TeOsO5 in No. 14, (30-2) surface
functional: ML-r2SCAN
filled surface-state level above Ev: 0.204 eV

platinum indium aluminum selenide PtInAlSe4 in No. 82, (001) surface
functional: ML-r2SCAN+rVV10
filled surface-state level above Ev: 0.215 eV

Sc2CdS4 in Pnma, (121) surface
functional: ML-r2SCAN
filled surface-state level above Ev: 0.164 eV

KF in Fm-3m, (210) surface
functional: ML-r2SCAN
filled surface-state level above Ev: 0.286 eV

calcium gallium oxide Ca2Ga2O7 in No. 74, (110) surface
functional: ML-r2SCAN
filled surface-state level above Ev: 0.302 eV

NaMnO2 (sodium manganese dioxide) in No. 2, (100) surface
functional: ML-r2SCAN+U
filled surface-state level above Ev: 0.221 eV

SrCN2 (strontium cyanamide) in No. 62, (100) surface
functional: ML-r2SCAN
filled surface-state level above Ev: 0.202 eV

barium radium ruthenium sulfide Ba3RaRu2S9 in No. 15, (010) surface
functional: ML-r2SCAN
filled surface-state level above Ev: 0.231 eV

BaNiF4 (barium nickel fluoride) in No. 36, (011) surface
functional: ML-r2SCAN+U
filled surface-state level above Ev: 0.282 eV

BaNiSi2O6 in C2/c, (110) surface
functional: ML-r2SCAN+U
filled surface-state level above Ev: 0.349 eV

manganese tantalum oxide MnTaO3 in No. 12, (110) surface
functional: ML-r2SCAN
filled surface-state level above Ev: 0.192 eV

barium zinc selenide BaZnSe2 in No. 122, (101) surface
functional: ML-r2SCAN
filled surface-state level above Ev: 0.296 eV